Estimates for ideal, clean interfaces

[ML-r2SCAN+rVV10] orthorhombic PtGe(101) deposited on monoclinic Ni5Ge3(100): work of separation = 2.84 J/m²
[ML-r2SCAN+rVV10] Pnma Pd3B(110) on Cmcm CaTi2O4(001): work of separation = 2.09 J/m²